Within ML-r2SCAN+rVV10, amorphous Ga₆₈Se₃₂ (remark: a learned potential made the glass) is found to have a density of 5.12 g/cm³. Within ML-r2SCAN+rVV10, amorphous Sr₀.₅₄Ge₀.₄₆O₁.₄₆ (remark: a learned potential made the glass) is found to have a density of 4.52 g/cm³. amorphous Sn₀.₈₃Ge₀.₁₁Mg₀.₀₆O₁.₉₄ was studied in ML-r2SCAN+rVV10 (remark: a learned potential made the glass), where its density equals 6.22 g/cm³. Within ML-r2SCAN+rVV10, amorphous Sn₀.₄₉Ga₀.₂₄Ba₀.₂₁In₀.₀₆O₁.₆₄ (remark: a learned potential made the glass) is found to have a density of 5.96 g/cm³. Within ML-r2SCAN+rVV10, amorphous Ge₀.₇₆Si₀.₁₂Zn₀.₀₇Ti₀.₀₅O₁.₉₃ (remark: a learned potential made the glass) is found to have a density of 3.56 g/cm³. amorphous B80P7Lu13 was studied in ML-DFT (r2SCAN) (remark: a learned potential made the glass), where its density equals 6.53 g/cm³. amorphous P63Lu37 oxide was studied in ML-r2SCAN+rVV10 (remark: a learned potential made the glass), where its density equals 4.64 g/cm³. Within ML-r2SCAN+rVV10, amorphous Si₀.₅₂Al₀.₄₃Ba₀.₀₅OxNy (N/(N+O) = 0.1) (remark: a learned potential made the glass) is found to have a density of 2.84 g/cm³. amorphous Al₀.₄₆Ta₀.₃₉Zr₀.₁₅OxNy (N/(N+O) = 0.4) was studied in ML-r2SCAN+rVV10 (remark: a learned potential made the glass), where its density equals 6.36 g/cm³. Within ML-r2SCAN+rVV10, amorphous As5Se41Ge54 (remark: a learned potential made the glass) is found to have a density of 4.83 g/cm³. amorphous B₁₈Cr₆Zr₇₆ was studied in ML-DFT (r2SCAN) (remark: a learned potential made the glass), where its density equals 6.31 g/cm³. Within ML-r2SCAN+rVV10, amorphous Si₀.₅₂B₀.₁₉Ca₀.₁₅Ti₀.₁₄O₁.₇₅₅ (remark: a learned potential made the glass) is found to have a density of 2.53 g/cm³.